Estimates for ideal, clean interfaces

ML-r²SCAN+rVV10 predicts that the hexagonal FeSn(10-10)/cubic K2Se(111) interface (remark: this method failed a lab check: work of separation) has a work of separation of 0.58 J/m².
ML-r²SCAN+rVV10 predicts that the cubic LuIr2(100)/TaN(10-11) [P-6m2] interface has a work of separation of 4.05 J/m².
ML-r²SCAN+rVV10 predicts that the hexagonal Ta2GaC(0001)/cubic NdPt2(110) interface has a work of separation of 4.23 J/m².
ML-r²SCAN+rVV10 predicts that the cubic KMgF3(110)/trigonal Sm2O2S(01-11) interface has a work of separation of 0.9 J/m².
ML-r²SCAN+rVV10 predicts that the orthorhombic BiTi8O7(010)/cubic Ac(100) interface has a work of separation of 1.9 J/m².
ML-r²SCAN+rVV10 predicts that the orthorhombic LaRh(111)/cubic IrAs3(110) interface (remark: this method failed a lab check: work of separation) has a work of separation of 2.5 J/m².
ML-r²SCAN+rVV10 gives Be(0001) in contact with K-ended KMgF3(001) (remark: this method failed a lab check: a work of adhesion's change between two substrates) a work of separation of 0.27 J/m².
ML-r²SCAN+rVV10 predicts that the orthorhombic YSi(010)/trigonal BaMg2P2(0001) interface (remark: this method failed a lab check: work of separation) has a work of separation of 1.46 J/m².
ML-r²SCAN+rVV10 gives the trigonal Ta2C(0001)/rhombohedral MoS2(0001) interface (remark: this method failed a lab check: work of separation) a work of separation of 2.27 J/m².
ML-r²SCAN+rVV10 gives R-3 Mo3Te4(10-11) on Pbca HfO2(001) (remark: this method failed a lab check: work of separation) a work of separation of 0.74 J/m².
ML-r²SCAN+rVV10 predicts that Fddd Sc2S3(001) on R-3m RbTmO2(10-14) has a work of separation of 0.83 J/m².
ML-r²SCAN+rVV10 gives the tetragonal ZrO2(101)/cubic PbSe(100) interface a work of separation of 0.55 J/m².